crystal	symmetry	functional	result
Y₁₄NbCu₇Se₁₈	Cmmm	ML-r2SCAN+rVV10	interband ε2 at 1.5 eV 8.2
KSrCo(CN)₆	P-31c	ML-r2SCAN shifted to the HSE06 gap	n(0) 1.598